ML estimates for real and hypothetical materials.

When CdP6ON10 (space group C2/m, no. 12) is calculated with ML-r²SCAN (remark: without LO-TO splitting), the highest phonon wavenumber at q = 0 (without LO–TO splitting) is 1340 cm-1.
When Zr12Sc6Te5Se10S3 (space group Cm, no. 8) is calculated with ML-r²SCAN (remark: without LO-TO splitting), the highest phonon wavenumber at q = 0 (without LO–TO splitting) is 339 cm-1.
When ZnNiSb2O5 (space group P-1, no. 2) is calculated with ML-r²SCAN+U+rVV10 (remark: without LO-TO splitting), the highest phonon wavenumber at q = 0 (without LO–TO splitting) is 731 cm-1.
When Eu2GaSiO6 (space group P-1, no. 2) is calculated with ML-r²SCAN (remark: without LO-TO splitting), the highest phonon wavenumber at q = 0 (without LO–TO splitting) is 894 cm-1.
When HgIn2Se3 (space group C2/m, no. 12) is calculated with ML-r²SCAN+rVV10 (remark: without LO-TO splitting), the highest phonon wavenumber at q = 0 (without LO–TO splitting) is 231 cm-1.
We ran ML-r²SCAN on KFeS2 (space group R-3m, no. 166) (remark: without LO-TO splitting) and found that its highest phonon wavenumber at q = 0 (without LO–TO splitting) is 345 cm-1.
We ran ML-r²SCAN on Mg4TiMn3Ge3SbO12 (space group R-3c, no. 167) (remark: without LO-TO splitting) and found that its highest phonon wavenumber at q = 0 (without LO–TO splitting) is 715 cm-1.
We ran ML-r²SCAN on NaAg2AsO4 (space group I-42m, no. 121) (remark: without LO-TO splitting) and found that its highest phonon wavenumber at q = 0 (without LO–TO splitting) is 767 cm-1.
We ran ML-r²SCAN on Ba3Fe2O5Te (space group P4/mmm, no. 123) (remark: without LO-TO splitting) and found that its highest phonon wavenumber at q = 0 (without LO–TO splitting) is 653 cm-1.
When ErS2 (space group P4_2/mmc, no. 131) is calculated with ML-r²SCAN (remark: without LO-TO splitting), the highest phonon wavenumber at q = 0 (without LO–TO splitting) is 391 cm-1.
We ran ML-r²SCAN on Nb2C (space group P-31m, no. 162) (remark: without LO-TO splitting) and found that its highest phonon wavenumber at q = 0 (without LO–TO splitting) is 661 cm-1.
When CaNi2B2N (space group Cmmm, no. 65) is calculated with ML-r²SCAN (remark: without LO-TO splitting), the highest phonon wavenumber at q = 0 (without LO–TO splitting) is 1321 cm-1.